Approximate values from a learned model:

* Cs$_{2}$CuAlF$_{7}$ [Imma, #74]: ML-r2SCAN shifted to the HSE06 gap direct optical absorption onset E$_{onset}$ at 10 μm⁻¹ 6.48 eV
* CsTaOCl$_{4}$ [C2, #5]: ML-r2SCAN+rVV10 shifted to the HSE06 gap direct optical absorption onset E$_{onset}$ at 10 μm⁻¹ 4.60 eV
* Si$_{15}$H$_{7}$Se$_{3}$S$_{2}$ [P2$_{1}$/m, #11]: ML-r2SCAN+rVV10 shifted to the HSE06 gap direct optical absorption onset E$_{onset}$ at 10 μm⁻¹ 2.42 eV
* SrAg$_{2}$F$_{8}$ [I422, #97]: ML-r2SCAN shifted to the HSE06 gap direct optical absorption onset E$_{onset}$ at 10 μm⁻¹ 4.60 eV